# Neural-network predictions for materials that may not exist (not simulated directly)

According to an ML model of a learned potential, amorphous Sb8As8Si12S72 has a density of 2.43 g/cm³.

At the ML model of a learned potential level, amorphous As30Ga31Te39 shows a density of 5.06 g/cm³.

At the ML model of a learned potential level, amorphous Si85Ta9Mg6 oxide shows a density of 2.67 g/cm³.

At the ML model of a learned potential level, a-Si0.73Y0.27Ox shows a density of 2.99 g/cm³.

At the ML model of a learned potential level, a-Ga–Ge–S (7 at.% Ga, 12 at.% Ge and 81 at.% S) shows a density of 2.33 g/cm³.

At the ML model of a learned potential level, a-Al-Si-O-N (cation ratio Al:Si = 57:43, N/(N+O) = 0.22) shows a density of 2.76 g/cm³.

According to an ML model of a learned potential, a-Al0.28Y0.26Ta0.25Si0.21Ox has a density of 4.84 g/cm³.

At the ML model of a learned potential level, a-Si-Y-Ta-O-N (cation ratio Si:Y:Ta = 82:15:3, N/(N+O) = 0.37) shows a density of 3.25 g/cm³.

According to an ML model of a learned potential, a-Si-Al-Sc-O-N (cation ratio Si:Al:Sc = 69:24:7, N/(N+O) = 0.39) has a density of 2.78 g/cm³.

At the ML model of a learned potential level, a-Sr0.59Si0.41Ox shows a density of 3.79 g/cm³.

At the ML model of a learned potential level, a-Si0.61Ta0.3La0.09Ox shows a density of 4.07 g/cm³.

According to an ML model of a learned potential, a-La-Si-Mg-O-N (cation ratio La:Si:Mg = 47:32:21, N/(N+O) = 0.14) has a density of 4.81 g/cm³.

At the ML model of a learned potential level, a-Si-Ti-O-N (cation ratio Si:Ti = 96:4, N/(N+O) = 0.29) shows a density of 2.54 g/cm³.

According to an ML model of a learned potential, amorphous As46Ga12S42 has a density of 3.64 g/cm³.

According to an ML model of a learned potential, a-Si0.66La0.2Ta0.14Ox has a density of 3.78 g/cm³.

According to an ML model of a learned potential, a-Ge–As–Se–S (10 at.% Ge, 18 at.% As, 8 at.% Se and 64 at.% S) has a density of 2.74 g/cm³.

At the ML model of a learned potential level, a-Si-Y-La-O-N (cation ratio Si:Y:La = 61:28:11, N/(N+O) = 0.36) shows a density of 3.99 g/cm³.

At the ML model of a learned potential level, a-Si-Sc-O-N (cation ratio Si:Sc = 92:8, N/(N+O) = 0.23) shows a density of 2.53 g/cm³.

According to an ML model of a learned potential, a-Ga–Sb–Se (9 at.% Ga, 13 at.% Sb and 78 at.% Se) has a density of 4.66 g/cm³.

At the ML model of a learned potential level, amorphous Al55Y23Si22 oxynitride with 40% N shows a density of 3.59 g/cm³.

According to an ML model of a learned potential, a-As–Sb–Te–S (34 at.% As, 17 at.% Sb, 34 at.% Te and 15 at.% S) has a density of 5.08 g/cm³.

According to an ML model of a learned potential, amorphous Sc49Si47Ti4 oxynitride with 35% N has a density of 3.30 g/cm³.

According to an ML model of a learned potential, amorphous As68Y32 oxide has a density of 4.15 g/cm³.

At the ML model of a learned potential level, a-SiMgLaOx (Si:Mg:La = 77:13:10) shows a density of 2.72 g/cm³.